formula & space group & method & heat of formation [eV atom⁻¹] \\
\hline
C$_{8}$H$_{6}$BCl$_{2}$N & #2 & ML-r2SCAN+rVV10 & -0.19 \\
bismuth dichloride & #164 & ML-r2SCAN+U+rVV10 & -0.93 \\
Ac3Si6Sb11 & P21 & ML-DFT (r2SCAN) & -0.35 \\
GeP2N4 & Ama2 & ML-DFT (r2SCAN) & -0.35 \\